Predictions of a model fitted to DFT (not calculations):

With ML-r2SCAN+rVV10, we obtain for amorphous Cu53Mo47 oxide (remark: a learned potential made the glass) a Young's modulus of elasticity of 51.8 GPa.
Calculations on glassy nickel-boron-nitrogen (17 at.% Ni, 70 at.% B and 13 at.% N, mass density 1.921 g cm⁻³) with ML-r2SCAN+rVV10 (remark: a learned potential made the glass) yield a Young's modulus of elasticity of 175 GPa.